Surrogate-model predictions

When a substitutional Ti impurity at the Hf site adjacent to a Cr interstitial defect (Ti(Hf)–Crᵢ) in ferroelectric orthorhombic HfO₂ is calculated with estimated HSE06 (remark: shallow levels aren't counted), the (2+/3+) triple donor level above the valence band is 2.06 eV.